Within ML-r2SCAN+rVV10 with HSE06 band edges, a germanium-on-indium antisite in tetragonal In2CdGeAs4 (I-42m, #121) (remark: further charges may be stable) is found to have a (+1/0) level's depth below the conduction band minimum of 0.00 eV.

Within ML-r2SCAN+rVV10, YSI (Pmmn) is found to have a m_e*[001] of 1.90 mₑ.

Na28Cr3Pb2O24 (P-31m) was studied in ML-r2SCAN shifted to the HSE06 gap, where its RI at 589 nm (polarization ⊥ c) equals 1.86.

orthorhombic Si3O3N2 (Cmcm, #63) was studied in ML-DFT-r2SCAN, where its birefringence magnitude equals 0.064.